Surrogate-model predictions

β-Ga2O3 in C2/m, one W atom in place of a host Ga atom with a single O vacancy as its nearest neighbour
functional: ML-HSE06
remark: shallow levels aren't counted
+3/+2 ionization level above the VBM: 2.19 eV

wurtzite BeO, complex of a single Br atom replacing O and Ba substituting for Be at nearest-neighbour separation
functional: ML-estimated HSE06
remark: shallow levels aren't counted
transition level above valence band (+1/-1): 7.48 eV

rock-salt MgO, complex of substitutional P on the Mg site and the Mg vacancy at nearest-neighbour separation
functional: surrogate HSE06
remark: shallow levels aren't counted
energy of the +2/+1 transition above the valence band top: 0.22 eV

diamond cubic Si in Fd-3m, Fe interstitial beside a Cr_i interstitial
functional: ML-estimated HSE06
remark: shallow levels aren't counted
transition level above valence band (+1/0): 1.03 eV

alpha-Al2O3, nearest-neighbor pair of an Y_Al substitution and a Sn_Al substitution
functional: ML-HSE06
remark: shallow levels aren't counted
transition level above valence band (-1/-2): 8.04 eV

anatase (TiO2), F_O-Te_O complex
functional: ML-estimated HSE06
remark: shallow levels aren't counted
transition level above valence band (+7/+5): 1.36 eV

wurtzite GaN in P63mc, Te on the N sublattice adjacent to one Be atom in an interstitial position
functional: ML-predicted HSE06
remark: shallow levels aren't counted
thermodynamic charge transition level (+3/+1) from the valence band: 2.82 eV

In0.5Ga0.5As, with In and Ga in alternate (001) planes (the real alloy is mostly random), Cl_As-S_As complex
functional: ML-estimated HSE06
remark: shallow levels aren't counted
+3/+1 level, VBM-referenced: 0.24 eV

zinc-blende InP, La occupying one In site immediately neighbouring a single Cl interstitial
functional: ML-predicted HSE06
remark: shallow levels aren't counted
energy of the +1/-1 transition above the valence band top: 0.85 eV

crystalline InGaZnO4, with Ga and Zn ordered in rows, missing indium atom beside iron in place of one gallium atom
functional: ML-HSE06
remark: shallow levels aren't counted
thermodynamic charge transition level (+2/+1) from the valence band: 0.09 eV

tetragonal SrTiO3 in I4/mcm, interstitial H atom immediately neighbouring the Zn_Sr substitutional defect
functional: ML-HSE06
remark: shallow levels aren't counted
+1/-1 level, VBM-referenced: 3.25 eV

wurtzite AlN in P63mc, Zr-on-Al substitution and N on the Al sublattice on neighbouring sites
functional: ML-estimated HSE06
remark: shallow levels aren't counted
+2/+1 ionization level above the VBM: 1.48 eV

zinc-blende GaSb, Be replacing a Ga atom next to O at a Sb site
functional: surrogate HSE06
remark: shallow levels aren't counted
energy of the 0/-2 transition above the valence band top: 0.59 eV

zinc-blende ZnSe in F-43m, nearest-neighbor pair of strontium substituting for zinc and boron replacing a zinc atom
functional: ML-HSE06
remark: shallow levels aren't counted
ε(+1/-1) above the valence band maximum: 2.41 eV

monoclinic HfO2, Lu-on-Hf substitution and one N atom in place of a host O atom on neighbouring sites
functional: ML-estimated HSE06
remark: shallow levels aren't counted
ε(+1/-2) above the valence band maximum: 2.08 eV

zinc-blende ZnS, N_S-V_S complex
functional: ML-HSE06
remark: shallow levels aren't counted
transition level above valence band (+1/-1): 1.99 eV

zinc-blende SiC, Ge-on-Si substitution directly beside the Pt_Si substitutional defect
functional: ML-HSE06
remark: shallow levels aren't counted
-1/-2 charge-state transition energy above the VBM: 2.12 eV

α-quartz SiO2, one Li atom in an interstitial position and the F interstitial on neighbouring sites
functional: ML-predicted HSE06
remark: shallow levels aren't counted
transition level above valence band (0/-2): 7.61 eV

alpha-quartz GeO2 in P3121, Cu on Ge's site next to a vacancy of O
functional: ML-estimated HSE06
remark: shallow levels aren't counted
+2/+1 level relative to the VBM: 0.21 eV

hexagonal La2O3, complex of Br at an O site and Sn at a La site
functional: surrogate HSE06
remark: shallow levels aren't counted
position of the +4/+2 level above the VBM: 0.36 eV

wurtzite ZnO, Al_Zn-N_O complex
functional: ML-predicted HSE06
remark: shallow levels aren't counted
transition level above valence band (+1/0): 0.57 eV

cubic diamond (C), Si_C substitutional defect and the B-on-C substitution on neighbouring sites
functional: ML-HSE06
remark: shallow levels aren't counted
thermodynamic charge transition level (+1/0) from the valence band: 0.29 eV

SiGe, ordered as zinc blende (the real alloy is random), Cd_Ge-Sb_Si complex
functional: surrogate HSE06
remark: shallow levels aren't counted
0/-1 thermodynamic level (from VBM): 0.19 eV

monoclinic ZrO2, Lu_Zr-O_i pair
functional: estimated HSE06
remark: shallow levels aren't counted
+1/-1 level, VBM-referenced: 1.23 eV